Every entry in this file is a machine-learned estimate of what the listed functional would return, not a calculated or measured result. Some random noise has been added.

[ML-HSE06] The pair binding energy (energy of the isolated neutral defects minus that of the neutral pair) for the P_Ge substitutional defect and Ca on the Ge sublattice on neighbouring sites in SiGe, ordered as zinc blende (the real alloy is random) is about 1.1 eV.
Entry for one Na atom in an interstitial position trapped by the dopant-decorated vacancy In2V in silicon (remark: all defects neutral): ML-HSE06 stepwise interstitial binding energy = 1.23 eV.
The entry for Au on the Ge sublattice in the first coordination shell of an empty Si lattice site in SiGe records the ML-HSE06 association energy (energy released on pairing, with all species neutral) as about 1.3 eV.
For the Sc interstitial next to the B-on-Si substitution in silicon, the ML-HSE06 neutral binding energy (referenced to the two isolated neutral defects, positive if pairing is favoured) is 1.20 eV.
Within ML-HSE06, the pair dissociation energy (energy needed to split the neutral pair into isolated neutral defects) for the Ni_Ge substitutional defect and the Pt interstitial on neighbouring sites in SiGe, ordered as zinc blende (the real alloy is random) comes to 1.7 eV.
Evaluating the stepwise interstitial binding energy for a complex of one vacancy and four Bi on adjoining lattice sites in Ge after capturing an interstitial Ag atom (remark: all defects neutral) with ML-HSE06 gives 0.6 eV.
This section concerns interstitial W attached to a cluster of one Se substituted next to a vacancy in Ge, whose interstitial detachment energy (cost of moving the added interstitial far from the cluster, all species neutral) in ML-HSE06 is 2.9 eV.
For the nearest-neighbour pair of Y at a site normally held by Si and a single Hf atom replacing Si in SiGe, ordered as zinc blende (the real alloy is random), the pairing energy (isolated neutral defects minus neutral pair, positive if bound) at the ML-HSE06 level of theory is about 1.6 eV.
Method: ML-HSE06; property: pair stabilization energy (energy saved by combining two neutral defects into a neutral complex); structure: an interstitial Au atom and one Hf atom in place of a host Ge atom side by side in SiGe; value: about 2.7 eV.
The neutral-pair binding energy (positive when the pair is more stable than its separate neutral parts) obtained with ML-HSE06 for a pair of adjacent defects in Si comprising interstitial Cl and one Na atom in place of a host Si atom is 2.96 eV.
The neutral-state binding energy that ML-HSE06 assigns to the Sn_Si substitutional defect paired with an interstitial O atom at nearest-neighbour distance in silicon is -0.2 eV.
The ML-HSE06 result for the interstitial binding energy (relative to the existing neutral cluster and a distant neutral interstitial, positive if bound) of the defect in germanium made by adding an extra Zr atom between lattice sites to a vacant site bordered by four S in substitutional positions is 2.8 eV.
We consider Sr on the Ge sublattice with one Fe atom in an interstitial position as its nearest neighbour in SiGe, ordered as zinc blende (the real alloy is random), for which the ML-HSE06 pair binding energy (neutral charge states, negative if unbound) is about 2.54 eV.
For reference, the ML-HSE06 trapping energy (energy released when the neutral cluster binds one more neutral interstitial) for a single N interstitial added to a vacancy with two Te on neighbouring lattice sites in Si is 3.1 eV.
For the association energy (energy released on pairing, with all species neutral) for Se occupying one Si site and one As atom in place of a host Si atom side by side in SiGe (F-43m), the ML-HSE06 value is 0.2 eV.
For an interstitial Mo atom with an extra Mn atom between lattice sites as its nearest neighbour in Ge (remark: all defects neutral), the ML-HSE06 binding energy is 1.83 eV.
The pair binding strength (energy by which the neutral pair lies below its separate neutral constituents) for the 1NN complex of an extra Mo atom between lattice sites with Sr on a host lattice site in germanium, according to ML-HSE06, is about 2.15 eV.
